Surrogate-model predictions for known or invented materials (not calculations):

Cr2RhPt (space group #123) was studied in ML-DFT-r2SCAN, where its universal anisotropy index equals 0.69.